| formula | space group | method | m_e* [m0] |
|---|---|---|---|
| SrPd2Se3 | P41212 | ML-DFT (r2SCAN) | 0.73 |
| KTlCuCl3 | P-42m | ML-r2SCAN+rVV10 | 0.60 |
| C20H32NiN6O12 | P-1 | ML-r2SCAN+rVV10 | 10.7 |
| Rb2CaHgF6 | Fm-3m | ML-DFT (r2SCAN) | 0.67 |
| Zn4Sn6N12Te | I-43m | ML-DFT (r2SCAN) | 0.161 |
| SrSnTe2 | R-3 | ML-r2SCAN+rVV10 | 0.36 |
| OsPS | P21/c | ML-r2SCAN+rVV10 | 1.13 |
| KAt | Fm-3m | ML-r2SCAN+rVV10 | 0.269 |
| CuSCN | R3m | ML-r2SCAN+rVV10 | 1.17 |
| RbK2Sr3H9 | R-3m | ML-DFT (r2SCAN) | 0.63 |
| Sc2Te3 | R3m | ML-r2SCAN+rVV10 | 0.81 |
| SrBa3Te4 | Cmmm | ML-r2SCAN+rVV10 | 0.38 |
| Sc6Mn6Fe9O4F55 | P-1 | ML-DFT (r2SCAN) | 10.0 |
| C6H6BIO2 | P-1 | ML-r2SCAN+rVV10 | 3.7 |
| TaSb7BrCl7O16 | P-1 | ML-r2SCAN+rVV10 | 0.64 |
| Na2GeSe3 | P21/c | ML-r2SCAN+rVV10, without spin-orbit coupling, over all directions | 0.47 |